Estimated by a model fitted to DFT

Q: What does surrogate HSE06 give for the Ta_Ga–Hf_Ga complex in zinc blende gallium(III) antimonide?
A: The E_bind for Hf_Ga• + Ta_Ga× ⇌ (Hf_Ga–Ta_Ga)• (positive if bound) is 0.09 eV.

Task: estimate the ML-predicted HSE06 result for the Be_i–Sc_Al complex in w-aluminium nitride (remark: shallow levels aren't counted).
Answer: (+2/0) level relative to the valence band maximum 3.75 eV

Task: estimate the surrogate HSE06 result for Si on O's site next to Sn on Zn's site in InGaZnO4 in P2/m (an ordered alloy) (remark: shallow levels aren't counted).
Answer: (+4/+2) level relative to the valence band maximum 1.1 eV

Q: What does surrogate HSE06 give for I on O's site next to interstitial Cu in monoclinic ZrO2 in P21/c (remark: shallow levels aren't counted)?
A: The (+6/+4) level relative to the valence band maximum is 0.33 eV.

Q: What does ML-estimated HSE06 give for migration of the Hf_Be–V_Be pair in wurtzite beryllia (2- charge state)?
A: The migration barrier is 2.47 eV.

Q: What does surrogate HSE06 give for the N_i–Re_Si complex in α-quartz silicon dioxide in P3221, no. 154?
A: The E_bind for EF at the VBM (positive if bound) is -2.73 eV.

Task: estimate the ML-estimated HSE06 result for Nb on Hf's site next to interstitial Hf in monoclinic HfO2 in P21/c.
Answer: E_bind for Fermi level at the host's own trapped hole's level (positive if bound) -0.58 eV

Task: estimate the estimated HSE06 result for a defect pair of a vanadium substitutional and an As substitutional in diamond (carbon) (remark: shallow levels aren't counted).
Answer: (+1/0) level relative to the valence band maximum 2.29 eV

Task: estimate the estimated HSE06 result for the C_i–C_Ga complex in monoclinic gallia.
Answer: E_bind for neutral defects (positive if bound) 2.58 eV

Task: estimate the surrogate r2SCAN result for Pt interstitial migration in rutile germanium oxide (2+ charge state).
Answer: migration barrier 1.27 eV

Q: What does ML-predicted HSE06 give for In on Zn's site next to Zn on S's site in zinc-blende ZnS in F-43m?
A: The E_bind for neutral defects (positive if bound) is 1.59 eV.

Q: What does ML-estimated r2SCAN give for Sc migration by the interstitial mechanism in CdTe in F-43m (zinc-blende, charge +1)?
A: The migration barrier is 0.9 eV.

Q: What does ML-estimated HSE06 give for a vacancy of Si next to interstitial Li in beta-Si3N4 in P63/m?
A: The E_bind for V_Si′′ + Li_i• ⇌ (V_Si–Li_i)′ (positive if bound) is 3.12 eV.

Q: What does ML-estimated HSE06 give for the Mo_Si–Mo_Si complex in hafnon (hafnium orthosilicate)?
A: The E_bind for Mo_Si′′ + Mo_Si′′ ⇌ (Mo_Si–Mo_Si)′′′′ (positive if bound) is -0.05 eV.

Q: What does surrogate HSE06 give for Mo on In's site next to Si on In's site in bixbyite In2O3 in Ia-3?
A: The E_bind for Mo_In•• + Si_In• ⇌ (Mo_In–Si_In)••• (positive if bound) is -0.1 eV.

Q: What does estimated HSE06 give for the Ge_Ti–Al_Ti complex in anatase (titania)?
A: The E_bind for Al_Ti′ + Ge_Ti× ⇌ (Al_Ti–Ge_Ti)′ (positive if bound) is 0.06 eV.